Estimates for ideal, clean interfaces

Co2MnSn (100) (Fm-3m)/TiO (20-1) (C2/m) interface by ML-r²SCAN+rVV10 -> ideal work of separation 3.96 J/m^2
Pm-3m LaSn3(100) on Fd-3m Ge(111) by ML-r²SCAN+rVV10 (remark: this method failed a lab check: work of separation) -> ideal work of separation 1.85 J/m^2
Y2SiO5 (11-1) (C2/c)/Ag2BaGeS4 (110) (I-42m) interface by ML-r²SCAN+rVV10 -> ideal work of separation 0.9 J/m^2
Pbcn W2C(111) on Fm-3m TaC(100) by ML-r²SCAN+rVV10 -> ideal work of separation 3.62 J/m^2
Na2O (111) (Fm-3m)/ZnS (0001)B (P63mc) interface by ML-r²SCAN+rVV10 -> ideal work of separation 0.38 J/m^2
ThGe (100) (Fm-3m)/GeO2 (100) (P42/mnm) interface by ML-r²SCAN+rVV10 (remark: this method failed a lab check: work of separation) -> ideal work of separation 1.97 J/m^2
Mo (100) (Im-3m)/WN (10-10) (P-6m2) interface by ML-r²SCAN+rVV10 -> ideal work of separation 3.74 J/m^2
Pb (111) coating on Al-terminated Ti3AlC2 (0001) (312 MAX structure) by ML-r²SCAN+rVV10 (remark: this method has passed no lab check, and failed one on pairs that react) -> ideal work of separation 1.32 J/m^2